Machine-learning estimates, not calculations

* F-43m LiAlSi(110) on Fm-3m SrF2(110): ML-r²SCAN+rVV10 interface separation energy 0.98 J m⁻²
* LaNi2(100) grown on β-W(100): ML-r²SCAN+rVV10 interface separation energy 4.61 J m⁻²
* SrHg(110) grown on La2O2S(0001): ML-r²SCAN+rVV10 (remark: this method failed a lab check: work of separation) interface separation energy 0.69 J m⁻²
* TaNi3(100) grown on Nb5N6(10-12): ML-r²SCAN+rVV10 interface separation energy 3.12 J m⁻²